{"formula": "lead boride (PbB)", "sg": "Cmcm", "xc": "ML-r²SCAN, quasi-harmonic to first order", "mean linear thermal expansion at 300 K by r2SCAN [10⁻⁶/K]": 14.8}
{"formula": "barium zinc vanadium oxide (BaZnV2O7)", "sg": "P2_1/c", "xc": "ML-HSE06", "predicted band gap [eV]": 4.64}
{"formula": "Ba2As2S5", "sg": "P2_12_12_1", "xc": "ML-HSEsol", "formation energy [eV/atom]": -1.20}
{"formula": "YFe3Pt2 intermetallic", "sg": "P6/mmm", "case": "(30-31) slab", "xc": "ML-r²SCAN", "work function [eV]": 3.89}
{"formula": "calcium hafnium oxide (Ca2Hf7O16)", "sg": "R-3", "case": "interstitial chlorine, in the growth that favours it most", "xc": "ML-r²SCAN with HSE06 band edges", "remark": "further charges may be stable", "formation energy with Fermi level in mid gap [eV]": 3.93}
{"formula": "B3AsSe2", "sg": "P-3m1", "xc": "ML-r²SCAN+rVV10", "hole mass [m_e]": 0.47}
{"formula": "silver magnesium yttrium telluride (AgMgYTe3)", "sg": "Cm", "case": "temperature: 300", "xc": "ML-r²SCAN", "mean lattice thermal conductivity with one isotope of each element at 300 K by the Boltzmann equation in r2SCAN [W/(m K)]": 1.21}
{"formula": "calcium lanthanum gallium antimonide (Ca3LaGaSb4)", "sg": "R3c", "xc": "ML-r²SCAN+rVV10", "bulk modulus [GPa]": 44.4}
{"formula": "interface of Ge with Al0.5625Ga0.4375As0.125Sb0.875, pseudomorphic on InAs(001)", "xc": "ML-HSE06 with spin–orbit coupling", "remark": "this method failed a lab check", "hole barrier from the first layer into the second [eV]": 0.51}
{"formula": "orthorhombic ScGe (010) contact on cubic BP (110)", "xc": "ML-r²SCAN+rVV10 with HSE06 band edges", "remark": "this method failed a lab check", "electron barrier [eV]": 1.33}
{"formula": "melt-quenched amorphous Zr0.73Al0.15Co0.06Si0.06", "xc": "ML-r²SCAN", "remark": "a learned potential made the glass", "formation energy [eV/atom]": -0.20}
{"formula": "glassy aluminum silicon oxynitride (Al0.65Si0.35O1.177N0.332)", "xc": "ML-r²SCAN", "remark": "a learned potential made the glass", "static dielectric constant": 7.8}